ML estimates for possibly hypothetical materials (not simulated directly)

ML-r²SCAN+rVV10 run on rhombohedral Ni₃P₃₂Pt₁₂Rh (R3) finished: elastic stiffness C33 = 324 GPa
ML-r2SCAN run on CoNi2Rh2IrPt4 (P4mm) finished: elastic stiffness C33 = 361 GPa
ML-r2SCAN run on orthorhombic Ca₂Ni₂PtAu (Cmmm) finished: elastic stiffness C33 = 174 GPa
ML-r²SCAN+rVV10 run on tetragonal KCa₃CXe₂F₁₆ (I4/mcm) finished: elastic stiffness C33 = 70 GPa
ML-r2SCAN run on Sr2Mg3HgAs4 (P-4m2) finished: elastic stiffness C33 = 79 GPa
ML-r2SCAN run on rhombohedral Sc₄IrCu₂In (R3̄m) finished: elastic stiffness C33 = 177 GPa
ML-r2SCAN run on tetragonal Ti₄RhGa₃ (P4/mmm) finished: elastic stiffness C33 = 198 GPa
ML-r2SCAN run on Mn3Zr (Imm2) finished: elastic stiffness C33 = 171 GPa